Estimates, from a fitted model

# ML-estimated band gap [eV]
Ga$_2$BP$_3$: 2.10
Cd$_{0.98}$Ge$_{0.02}$S: 2.47
CsTaSe$_3$: 0.74
Pr$_{0.4}$Y$_{1.6}$VNiO$_6$: 1.24
GaSb$_{0.7}$As$_{0.3}$: 0.68
CuGa$_{0.87}$Cr$_{0.13}$O$_2$: 2.75
CsTaNb$_2$S$_{10}$: 1.26
Si0.03C4.97H8O3N4: 3.96
CeN$_2$: 1.36
AsPB [Pmn21]: 1.02
Mg3Sb0.3Bi1.7: 0.12
BSbH$_9$C$_3$F$_3$: 4.69
Bi$_{1.8}$Sb$_{0.2}$YO$_4$Cl: 2.36
Pt0.04Zn0.96O: 3.11
NiSO$_3$: 3.79
La$_4$Te$_3$O$_4$: 1.52
Ba$_3$Sn$_{0.75}$Sb$_{2.25}$Se$_8$: 0.94
WSe$_{1.94}$S$_{0.06}$: 1.61
In$_3$P$_2$N: 0.79
LuAl3B4O12: 7.35
FeAgAs$_2$O$_7$ [P2$_1$/c, #14]: 2.05
KCd0.9Mn0.1Cl3: 4.37
Si0.97Ge0.03 [Cmce]: 1.03
RbLuCr$_3$Sb$_3$Se$_{14}$: 0.75
Lu0.69Dy0.31VO4: 3.64
Ca$_2$MgB$_2$O$_6$: 7.41
SrCdGe$_2$O$_6$: 4.09
HgAs2: 0.53
NaZnBO$_3$: 3.24
Co$_{0.58}$TiNi$_{0.42}$O$_3$ [R-3, #148]: 2.23
Na$_2$GeIn$_{1.4}$Ga$_{0.6}$S$_6$: 3.16
VZn2NdO6: 2.86